Surrogate-model predictions for materials that may not exist:

crystal & space group & system & theory & remark & result \\
\hline
Fm-3m NaCl(110) on P-3m1 La2O2S(0001) & - & - & ML-r2SCAN+rVV10 & this method failed a lab check & ideal work of separation 0.55 J/m² \\
SrInCl3 & Cmcm & - & ML-DD-r2SCANH with spin-orbit coupling & - & estimated band gap 4.83 eV \\
cubic Mn & Fm$\bar{3}$m & dilute solid solution of gallium & ML-DFT (r2SCAN) & - & solution energy relative to the elemental solute -0.63 eV \\
rhombohedral Bi$_{2}$Sn$_{3}$Se$_{6}$ & R$\bar{3}$m & - & ML-HSE06+D3 & - & estimated band gap 0.29 eV \\